ML estimates for possibly hypothetical materials (not first-principles results).

Calculations on Li3Mn8Al5 in I4/mmm with ML-r2SCAN yield a predicted VBM–CBM gap of 0.00 eV.